Machine-learning estimates, not calculations

A complex of Cl substituting for O and a single Al atom replacing La at nearest-neighbour separation in A-type La2O3 was studied in ML-HSE06, where its binding energy (positive if they attract) (Al_La(0) + Cl_O(+1) → Al_La–Cl_O(+1)) equals 0.95 eV.

Within ML-predicted HSE06, a complex of P occupying one Al site and Cl on the O sublattice at nearest-neighbour separation in alpha-Al2O3 (R-3c) is found to have a binding energy (positive if they attract) (Cl_O(+1) + P_Al(-2) → Cl_O–P_Al(-1)) of 1.98 eV.

The N_C-Na_i pair in C (Fd-3m) was studied in ML-predicted HSE06, where its complex binding energy for total charge +2 equals -1.13 eV.

Within ML-estimated HSE06, Cd on Zr's site next to interstitial Co in m-ZrO2 is found to have a binding energy at E_F = mid-gap of 1.43 eV.

The nearest-neighbour configuration of the Li_i defect and a single Cr interstitial in hexagonal GaN was studied in surrogate HSE06, where its binding energy associated with Cr_i(0) + Li_i(+1) → Cr_i–Li_i(+1) equals 0.43 eV.

Within surrogate HSE06, a nearest-neighbor pair of lanthanum replacing a gallium atom and beryllium substituting for gallium in ZB GaAs is found to have a binding energy with the Fermi level at the conduction band's bottom of 0.21 eV.

Within ML-estimated HSE06, a nearest-neighbor pair of Zn in place of one Si atom and an In atom occupying a Si site in diamond cubic Si (Fd-3m) is found to have a binding energy evaluated at the conduction band's bottom of -0.25 eV.

S on N's site next to Ta on Si's site in sinoite (Si2N2O) was studied in surrogate HSE06, where its binding energy of the 0 complex equals 1.87 eV.

Within ML-predicted HSE06, a complex of the K interstitial and Cd substituting for Ga at nearest-neighbour separation in β-Ga2O3 is found to have an association energy for Cd_Ga(0) + K_i(+1) → Cd_Ga–K_i(+1) of 0.27 eV.

Se occupying one N site immediately neighbouring a single In atom replacing B in BN (F-43m) was studied in surrogate HSE06, where its neutral binding energy equals -0.35 eV.

A nearest-neighbor pair of Mg substituting for C and an Ag atom occupying a C site in 3C-SiC was studied in ML-predicted HSE06, where its complex binding energy for total charge 0 equals 2.44 eV.

Within ML-predicted HSE06, a complex of lanthanum at a hafnium site and tellurium on the oxygen site in monoclinic HfO2 is found to have a binding energy associated with La_Hf(-1) + Te_O(-2) → La_Hf–Te_O(-3) of 0.45 eV.

Within ML-HSE06, Cd on Si's site next to Si on N's site in beta-Si3N4 is found to have a Fermi-level-dependent binding energy at mid-gap of 1.98 eV.

Within estimated HSE06, substitutional Re on the Hf site next to La at a site normally held by Zr in HfZrO4 (Pc) (an ordered alloy) is found to have a binding energy of the pair in charge state -5 of -0.19 eV.

A complex of a Hf_Ge substitution and a Na interstitial in α-quartz GeO2 (P3121) was studied in surrogate HSE06, where its binding energy (positive if they attract) (Hf_Ge(0) + Na_i(+1) → Hf_Ge–Na_i(+1)) equals 0.22 eV.

Within ML-predicted HSE06, substitutional Zn on the Si sublattice beside substitutional Li on the Si sublattice in alpha-quartz SiO2 (P3221) is found to have a defect-pair binding energy for Li_Si(-1) + Zn_Si(-1) → Li_Si–Zn_Si(-2) of 1.34 eV.